{"compound": "LaIr5 contact to β-Ga2O3(100)", "method": "ML-DFT (r2SCAN)", "energy per unit interface area [J/m^2]": -0.77}
{"compound": "LaC2 contact to GaSb(110)", "method": "ML-DFT (r2SCAN)", "energy per unit interface area [J/m^2]": -0.33}
{"compound": "Pd2Ga contact to AlGaSb2(110)", "method": "ML-DFT (r2SCAN)", "energy per unit interface area [J/m^2]": 0.39}
{"compound": "Co2Si contact to GaAs(110)", "method": "ML-DFT (r2SCAN)", "energy per unit interface area [J/m^2]": 1.61}
{"compound": "YSe on ZnTe(001)", "method": "ML-DFT (r2SCAN)", "energy per unit interface area [J/m^2]": -0.47}
{"compound": "Ta3B4 on AlGaN2(000-1)", "method": "ML-DFT (r2SCAN)", "energy per unit interface area [J/m^2]": 1.14}
{"compound": "CoAl contact to ZnO(0001)", "method": "ML-DFT (r2SCAN)", "energy per unit interface area [J/m^2]": -1.74}
{"compound": "Hf2Cu contact to Ga2AsSb(110)", "method": "ML-DFT (r2SCAN)", "energy per unit interface area [J/m^2]": -0.03}
{"compound": "PdGa5 on Si(111), with segregated Ti", "method": "ML-DFT (r2SCAN)", "energy per unit interface area [J/m^2]": 0.24}
{"compound": "VNi2 contact to ZnO(0001)", "method": "ML-DFT (r2SCAN)", "energy per unit interface area [J/m^2]": 0.26}
{"compound": "Ir2Si contact to GaN(000-1)", "method": "ML-DFT (r2SCAN)", "energy per unit interface area [J/m^2]": 1.42}
{"compound": "NbN contact to Ga2AsP(001)", "method": "ML-DFT (r2SCAN)", "energy per unit interface area [J/m^2]": 0.63}
{"compound": "Ti2Ga3 on 4H-SiC(0001)", "method": "ML-DFT (r2SCAN)", "energy per unit interface area [J/m^2]": 1.63}
{"compound": "ScAl3 contact to AlGaN2(10-10)", "method": "ML-DFT (r2SCAN)", "energy per unit interface area [J/m^2]": 0.51}
{"compound": "Nb3Sn contact to InGaAs2(110)", "method": "ML-DFT (r2SCAN)", "energy per unit interface area [J/m^2]": 0.54}
{"compound": "NbGe2 on O-terminated diamond(111)", "method": "ML-DFT (r2SCAN)", "energy per unit interface area [J/m^2]": -2.57}
{"compound": "MoNi3 on 6H-SiC(000-1)", "method": "ML-DFT (r2SCAN)", "energy per unit interface area [J/m^2]": 1.40}
{"compound": "Nb3Ir on SiGe(110)", "method": "ML-DFT (r2SCAN)", "energy per unit interface area [J/m^2]": 0.61}
{"compound": "ScPt3 on diamond(001)", "method": "ML-DFT (r2SCAN)", "energy per unit interface area [J/m^2]": 4.34}
{"compound": "TiOs contact to AlN(0001)", "method": "ML-DFT (r2SCAN)", "energy per unit interface area [J/m^2]": 3.01}
{"compound": "HfRu contact to c-BN(110)", "method": "ML-DFT (r2SCAN)", "energy per unit interface area [J/m^2]": 3.30}
{"compound": "AuSb2 contact to AlN(10-10)", "method": "ML-DFT (r2SCAN)", "energy per unit interface area [J/m^2]": 2.10}
{"compound": "Lu3Si5 contact to diamond(100)", "method": "ML-DFT (r2SCAN)", "energy per unit interface area [J/m^2]": 3.57}
{"compound": "PtBi contact to CdZnTe2(001)", "method": "ML-DFT (r2SCAN)", "energy per unit interface area [J/m^2]": 0.53}
{"compound": "W2B contact to In2AsP(110)", "method": "ML-DFT (r2SCAN)", "energy per unit interface area [J/m^2]": 1.87}
{"compound": "MgY contact to BeTe(110)", "method": "ML-DFT (r2SCAN)", "energy per unit interface area [J/m^2]": -1.20}
{"compound": "RhPb contact to Si(100), with segregated Sc", "method": "ML-DFT (r2SCAN)", "energy per unit interface area [J/m^2]": -0.73}
{"compound": "Sm on AlGaN2(000-1)", "method": "ML-DFT (r2SCAN)", "energy per unit interface area [J/m^2]": -1.36}
{"compound": "IrSn2 contact to AlGaN2(000-1)", "method": "ML-DFT (r2SCAN)", "energy per unit interface area [J/m^2]": 2.19}
{"compound": "YGa6 contact to ZnO(000-1)", "method": "ML-DFT (r2SCAN)", "energy per unit interface area [J/m^2]": -1.23}
{"compound": "TaCr2 contact to BAs(001)", "method": "ML-DFT (r2SCAN)", "energy per unit interface area [J/m^2]": 1.32}
{"compound": "Pt5Ga3 on Ga2AsP(001)", "method": "ML-DFT (r2SCAN)", "energy per unit interface area [J/m^2]": 0.59}